Surrogate-model predictions

When a complex of In-site Ta and Ga-site Be in CuAu-type In0.5Ga0.5As (atomically ordered alloy) is calculated with ML-predicted HSE, the E_bind for Fermi level at the conduction band minimum (positive if bound) is 0.25 eV.
We ran ML-estimated r²SCAN on W_i migration in Cu2O (Pn-3m) (cuprite, q=+6) and found that its migration barrier is 1.34 eV.
We ran surrogate HSE on Ge on W's site next to a vacancy of W in 2H-WSe2 (P63/mmc) (remark: shallow levels aren't counted) and found that its (2-/1-) charge transition level above the VBM is 0.73 eV.
We ran estimated HSE on a complex of Zr-site Y and O-site Br in ordered Hf0.5Zr0.5O2 (Pc) (atomically ordered alloy) and found that its E_bind for Br_O^{3+} + Y_Zr^{0} → (Br_O-Y_Zr)^{3+} (positive if bound) is 0.49 eV.